Rough figures, taken from calculations and perturbed at random

{"formula": "4H-SiC", "case": "B–F complex (B_{C}–Fᵢ)", "xc": "approximate HSE06", "pair binding energy (> 0 is attractive) for (B_{C}-Fᵢ)[0] formed from B_{C}[1-] + Fᵢ[1+] [eV]": 2.14}